## Ca3NiCu8 (R-3m)
ML-r²SCAN results
formation energy: -0.10 eV per atom

## Nb(110) on top of MgGa₂O₄(001)
ML-r2SCAN+rVV10 with HSE06 band edges results
electron injection barrier: 0.85 eV

## Cr(110) on YF3(010) (β-YF3 structure)
ML-r2SCAN+rVV10 with HSE06 band edges results
electron injection barrier: 3.38 eV

## BeCdSn₂P₄ (I-4), Hᵢ
an ML model of the study of a defect (r2SCAN, against HSE06's band edges) results
remark: further charges may be stable
defect formation energy at mid-gap under the most favorable growth conditions: 1.55 eV

## (112)-oriented Cs₂AgTaSe₄ surface (Fddd)
ML-r²SCAN results
γ_surf: 0.15 J m⁻²

## β-Al₁.₂₅In₀.₂₅Ga₀.₅O₃/β-Al₀.₅Ga₁.₅O₃ interface on β-Al₀.₅In₀.₂₅Ga₁.₂₅O₃(001)
an ML model of a dielectric-dependent hybrid + SOC results
remark: this method failed a lab check
conduction-band edge of β-Al₀.₅Ga₁.₅O₃ above that of β-Al₁.₂₅In₀.₂₅Ga₀.₅O₃: -0.29 eV

## Cd(0001) on top of LaInO₃(001)
ML-r2SCAN+rVV10 with HSE06 band edges results
electron injection barrier: 1.46 eV

## RhTaO4 (Pna21)
ML-HSEsol results
estimated VBM–CBM gap: 2.81 eV

## Amm2 BaTiO3(100) on P-3m1 HfS2(0001)
ML-r2SCAN+rVV10 with HSE06 band edges results
valence-band edge of BaTiO₃ above that of HfS₂: 0.07 eV

## Al₀.₆₈₇₅Ga₀.₃₁₂₅Sb/In₀.₃₇₅Ga₀.₆₂₅As₀.₃₇₅Sb₀.₆₂₅ interface on InAs₀.₉₃₇₅Sb₀.₀₆₂₅(001)
ML-HSE06 + SOC results
remark: this method failed a lab check
valence-band edge of Al₀.₆₈₇₅Ga₀.₃₁₂₅Sb above that of In₀.₃₇₅Ga₀.₆₂₅As₀.₃₇₅Sb₀.₆₂₅: -0.15 eV

## (30-32)-oriented HfPt₄Cu₃ surface (P-62m)
ML-r²SCAN results
workfunction: 4.81 eV

## Ba₃Sr₃NbO₈ (R-3m)
ML-r²SCAN results
shear modulus μ: 45.8 GPa

## K2O2·8H2O (C2/c), (100) surface, from the bulk band edges
ML-r2SCAN+rVV10 results
ionization energy: 4.66 eV

## Bi2OS2 (C2/m)
ML-HSE06 results
estimated VBM–CBM gap: 2.00 eV

## (11-20)-oriented BaZn₇O₈ surface (P3m1)
ML-r²SCAN results
ionization energy: 5.23 eV

## I4/mmm In(110) on P212121 BeO2H2(101)
ML-r2SCAN+rVV10 results
remark: this method failed a lab check
W_sep: 0.29 J m⁻²

## CdZnGa₄S₈ (P-4), v_S⁰, under sulfur-rich conditions
ML-r2SCAN+rVV10 results
E_f: 2.64 eV

## crystalline Ta3ZrC4 on amorphous Al2O3
ML-r²SCAN results
remark: a learned potential made the glass; this method failed a lab check
EWF: 3.80 eV

## SrZr0.5Sn0.5O3/PbSnO3 on KTaO3(001)
an ML model of a dielectric-dependent hybrid + SOC results
remark: this method failed a lab check
valence-band edge of SrZr₀.₅Sn₀.₅O₃ above that of PbSnO₃: -1.15 eV

## Ca₃PTe₂ (P-3m1)
ML-r2SCAN+rVV10 results
bulk modulus: 42.9 GPa

## Co₀.₇₅Zr₀.₁₃C₀.₁₂ glass
ML-r²SCAN results
remark: a learned potential made the glass; the modulus is about 15% above a fully relaxed glass's
tensile modulus: 148 GPa

## Ir(001) on top of ZnTiO₃(10−14)
ML-r2SCAN+rVV10 results
remark: this method failed a lab check
W_sep: 1.66 J m⁻²

## Al₀.₆₈₇₅Ga₀.₃₁₂₅As/GaAs interface on Si₀.₀₃Ge₀.₉₇(001)
ML-HSE06 + SOC results
remark: this method failed a lab check
valence-band edge of Al₀.₆₈₇₅Ga₀.₃₁₂₅As above that of GaAs: -0.40 eV

## HgGaPSe (R3m)
ML-evGW0 results
estimated VBM–CBM gap: 1.00 eV